Surrogate-model predictions

| Compound | Method | Remark | Work of separation [J/m²] |
|---|---|---|---|
| NiSb (10-10) on Sb2S3 (101) | ML-predicted r2SCAN+rVV10 | this method failed a lab check: work of separation | 0.59 |
| Na3OCl (100) on CdTe (110) | ML-predicted r2SCAN+rVV10 | - | 0.78 |
| ScPt (110) on La2TiO5 (100) | ML-predicted r2SCAN+rVV10 | this method failed a lab check: work of separation | 1.8 |
| VTc (110) on LaZn5 (10-10) | ML-predicted r2SCAN+rVV10 | - | 3.5 |
| AlB2-type YSi2 (11-20) on CaMg2Bi2 (0001) | ML-predicted r2SCAN+rVV10 | this method failed a lab check: work of separation | 0.95 |
| PtAs2 (100) on PrOBr (001) | ML-predicted r2SCAN+rVV10 | - | 0.58 |
| LaRu2 (111) on RuB2 (100) | ML-predicted r2SCAN+rVV10 | - | 3.43 |
| Pnma Ca2Sn(001) on P63/mmc MnTe(10-12) | ML-predicted r2SCAN+rVV10 | - | 1.16 |
| OsAs2 (101) on CaSe (100) | ML-predicted r2SCAN+rVV10 | - | 0.73 |
| CuAu3 (110) on CuInS2 (103) | ML-predicted r2SCAN+rVV10 | this method failed a lab check: work of separation | 1.56 |
| Pm-3m PrMg(100) on F-43m GaP(111)A | ML-predicted r2SCAN+rVV10 | this method failed a lab check: work of separation | 2.39 |
| Cd (0001)/BeO (11−20) | ML-predicted r2SCAN+rVV10 | this method failed a lab check: a work of adhesion's change between two substrates | 0.35 |
| CoPt (001) on LuRh2 (111) | ML-predicted r2SCAN+rVV10 | - | 4.1 |
| Ba (110)/VB (101) | ML-predicted r2SCAN+rVV10 | this method has passed no lab check, and failed one on pairs that react | 2.1 |
| P-4m2 AlGaAs2(112) [zincblende (110)] on Pnma SrSnO3(001) | ML-predicted r2SCAN+rVV10 | - | 1.74 |
| Hf5Si3 (0001) on CdAs2 (100) | ML-predicted r2SCAN+rVV10 | this method failed a lab check: work of separation | 2.97 |